Estimates from a network trained on simulations for materials that may not exist (not calculations)

[ML-r2SCAN with HSE06 band edges] RhBi2 on Si(001), with segregated Cl (remark: this method failed a lab check): φ_Bn = 0.62 eV
[ML-r2SCAN with HSE06 band edges] HfOs on Ge(110) (remark: this method failed a lab check): φ_Bn = 0.43 eV
[ML-r2SCAN with HSE06 band edges] ZrPt₃/H-terminated diamond (001) interface (remark: this method failed a lab check): φ_Bn = 4.75 eV
[ML-r2SCAN with HSE06 band edges] indium triphosphide/SiGe (001) interface (remark: this method failed a lab check): φ_Bn = 0.51 eV